A fitted model's guesses (not simulated directly)

Crystal; Symmetry; Case; Method; Remark; Result
P42/mnm RuO2(100) on Fm-3m NdSe(100); -; -; ML-r2SCAN+rVV10; this method failed a lab check; interfacial work of separation 3.24 J/m²
Ni(001)/zinc blende-structured BN(110) stack; -; -; ML-r2SCAN+rVV10 with HSE06 band edges; -; electron Schottky barrier 3.15 eV
amorphous Al63Ag22Zn15 oxide; -; -; ML-r2SCAN+rVV10; a learned potential made the glass; density (d) 4.28 g/cm^3
Li2SrCa2Ge2Te4O2; R-3m; -; ML-r2SCAN+rVV10; -; static k value 48.2
Y6SeO12; R-3; C_O defect; ML-r2SCAN with HSE06 band edges; further charges may be stable; acceptor ionization energy (0/−1) 3.06 eV
amorphous Ba33As16In51; -; -; ML-r2SCAN+rVV10; a learned potential made the glass; formation energy E_f -0.51 eV per atom
amorphous SiO2–HfO2 dielectric stack incorporating a layer of Ga–Hg–O with cation fractions of 75% Ga and 25% Hg; -; -; ML-r2SCAN; "a learned potential made the glass; this method failed a lab check; the HfO2 is largely crystalline"; V_th shift -0.292 V
a-Ga–Ge–Te (47 at.% Ga, 17 at.% Ge and 36 at.% Te); -; -; ML-r2SCAN with HSE06's shift; "a learned potential made the glass; this method failed a lab check"; estimated Tauc-plot optical bandgap 0.77 eV
NiHf on amorphous HfO2; -; -; ML-r2SCAN; a learned potential made the glass; work of adhesion W_ad for rigid separation 3.50 J/m²
Ga(010)/β-silicon nitride-structured Si3N4(0001) stack; -; -; ML-r2SCAN+rVV10 with HSE06 band edges; -; electron Schottky barrier 3.65 eV
Ba4N3Si; Pmm2; -; ML-r2SCAN; -; plasma frequency 1.47 eV
ScCa2FeO6; R3; -; ML-r2SCAN+U; -; bulk modulus B 147 GPa
NiMn2Se4; Fd-3m; -; ML-r2SCAN+rVV10; -; shear modulus G 25.6 GPa
ordered Ba0.5Sr0.5CuAs; P-3m1; -; ML-r2SCAN; -; plasma frequency 0.78 eV
Cu2HgSiS4; Pmn21; P on Si's site; ML-HSE06; further charges may be stable; (+1/0) level relative to the valence band maximum 1.58 eV
barium chlorapatite (Ba5(PO4)3Cl); -; -; ML-r2SCAN; -; estimated band gap 5.87 eV
La3YSb2; Ibam; -; ML-r2SCAN+rVV10; -; bulk modulus B 53 GPa
Cs2ZnGeTe4; C2/c; -; ML-DD-r2SCANH with spin-orbit coupling; -; estimated band gap 1.56 eV
crystalline NbRh in contact with a-ZrO2; -; -; ML-r2SCAN; a learned potential made the glass; work of adhesion W_ad for rigid separation 3.57 J/m²
amorphous Si46Al38Sr16 oxynitride with 6% N; -; -; ML-r2SCAN; a learned potential made the glass; energy of formation -2.96 eV per atom
Ba3Mg2AlCdN5; P-1; -; ML-HSE06; -; high-frequency relative permittivity 5.86
C14H12Br2N6O2S; P-1; -; ML-r2SCAN+rVV10; -; m_h* 8.8 m_0
Ta(110) on Si-ended La2SiO5(010) (X1 oxyorthosilicate structure); -; -; ML-r2SCAN+rVV10 with HSE06 band edges; -; electron Schottky barrier 1.71 eV
Ga3Ir; Pnma; -; ML-r2SCAN; -; plasma frequency 3.44 eV